Estimates, from a fitted model

Columns: ML-estimated a lattice parameter [ångströms]; ML-estimated bulk modulus [GPa]
Er3FeAlS7 (P63) is 9.66 73
Ti6NaNCl18 (P63/m, #176) is 10.27 19.3
Zn3Sr2Si4As (P-4m2, #115) is 4.241 66
LaFe0.8Co0.2Ge3 (I4mm, #107) is 4.666 93
CsCaFeH6 (P-31c) is 7.20 29.1
AgPrGe (I41md, #109) is 5.258 83
Er4NiDy2Sb2 (I4/mmm, #139) is 8.62 64
Mg0.36Fe0.64Te (P63mc, #186) is 4.386 36.1
TbMn6Sn4Ge2 (P6/mmm) is 5.312 77
Cr5Se6 (P-31c) is 5.527 62
CuTiO3 (R-3c, #167) is 5.340 154
Ge2Bi0.4Sb1.6Te5 (P-3m1, #164) is 4.262 38.4
Y0.2La1.8Ni7 (P63/mmc, #194) is 5.295 125
ZnRe2Fe2 (Im-3m, #229) is 4.309 241
LaGe2Sb2 (I4/mmm, #139) is 4.858 61
Mo6Ni6N (Fd-3m, #227) is 9.78 304